Q: What does ML-DFT (r2SCAN) give for BeLaSi [C2/m]?
A: The σ_abs/V for a small spherical nanoparticle in water at λ = 400–700 nm is 13.8 μm²/μm³.

Q: What does ML-DFT (r2SCAN) give for VGaAl2 [I4/mmm]?
A: The bulk modulus −V(∂P/∂V) is 129 GPa.